Learned estimates of DFT results for possibly hypothetical materials

cubic zirconium cobalt silicide Zr6Co16Si7 (No. 200) by ML-r²SCAN -> estimated bandgap 0.00 eV
monoclinic NdSe2(10-2) on cubic SrO(100) by ML-r²SCAN+rVV10 with HSE06 band edges (remark: 4f levels left out) -> Ev(NdSe2) - Ev(SrO) 1.37 eV
rhombohedral Pd2Pr2Cu15 intermetallic (No. 166), (01-12)-oriented surface by ML-r²SCAN -> E_vac − EF 3.81 eV
Zn(0001)/BaF2(111) (fluorite structure) interface by ML-r²SCAN+rVV10 (remark: this method failed a lab check) -> work of interfacial separation per unit area 0.39 J m⁻²